formula  space group  system  method  remark  result
Ru  P63/mmc  dilute Sb solute  ML-DFT-r2SCAN  -  heat of solution from its element 1.01 eV
a-Se64S36 (at.%)  -  -  ML-r²SCAN+D3  a learned potential made the glass  estimated gap without tail states 1.90 eV
Zr21Te32Pd7  P-3m1  -  ML-DFT (LDA)  -  shear modulus 33.2 GPa
Au(111) on LaGaO3(010) (orthorhombic perovskite structure)  -  -  ML-r²SCAN+rVV10 with HSE06 band edges  -  electron barrier 3.44 eV
Mg5NiO5  C2/m  -  ML-DFT-r2SCAN  -  shear modulus 117 GPa
Ga3Pu5  I4/mcm  pair of Pu_Ga and Ga_Pu antisite defects, charge: 0  ML-DFT-r2SCAN  -  energy to exchange two nearby atoms 1.68 eV
GeP6Sr7  Ibam  -  ML-r²SCAN+rVV10  -  hole mass 0.88 m_e
a-Al0.55B0.26Si0.19O1.26N0.22  -  -  ML-DFT-r2SCAN  a learned potential made the glass  static dielectric constant 6.72
fcc Ni (110)/cubic LaH2 (111)  -  -  ML-r²SCAN+rVV10  this method failed a lab check  work of separation 2.78 J/m²
Ag16ScGa7Al8Se32  I-4  -  ML-HSEsol  -  estimated band gap 1.99 eV
hexagonal ZrB2 (10-11)/hexagonal AuSn (0001)  -  -  ML-r²SCAN+rVV10  this method failed a lab check  work of separation 2.39 J/m²
AuGa2  I4/mcm  pair of Au_Ga and Ga_Au antisite defects, charge: 0  ML-DFT-r2SCAN  -  energy to exchange two nearby atoms 0.64 eV
CaO3Ti  Cm  -  ML-PBEsol+U  -  static permittivity 63.7
a-Sb23Te12Se65 (at.%)  -  -  ML-r²SCAN with HSE06's shift  a learned potential made the glass; this method failed a lab check  estimated Tauc gap 1.01 eV
InP/AlAs, strained to In0.125Al0.875As (001)  -  -  ML-HSE06 + spin-orbit coupling  this method failed a lab check  electron barrier from the first layer into the second 0.32 eV
Ta2C on an InGaAs2 (001) substrate  -  -  ML-DFT-r2SCAN  -  interface energy 1.11 J/m²
Sn3TeSe8  R-3m  -  ML-DFT-HSE06  -  electronic permittivity 10.5
CaCr2Te6V(2-1-11) surface  P-31c  -  ML-DFT-r2SCAN  -  surface energy 0.40 J/m2
Ba3Ga2Sn4Zn2  P-3m1  -  ML-DFT-r2SCAN  -  estimated band gap 0.00 eV
La35Mo6O72Y  P1  300 K  ML-DFT-r2SCAN  -  isotopically pure lattice thermal conductivity 2.38 W/(m K)
a-In6As38S56 (at.%)  -  -  ML-r²SCAN+D3  a learned potential made the glass  estimated gap without tail states 1.91 eV
GeO18Si6Ti2  C2/c  300 K  ML-DFT-r2SCAN  -  isotopically pure lattice thermal conductivity 6.1 W/(m K)
hexagonal SrAgP (0001) covered by tetragonal BaTiO3 (110)  -  -  ML-r²SCAN+rVV10 with HSE06 band edges  -  valence offset (film less substrate) -3.58 eV
Sn on an α-Ga2O3 (0001) substrate  -  -  ML-DFT-r2SCAN  -  interface energy 0.94 J/m²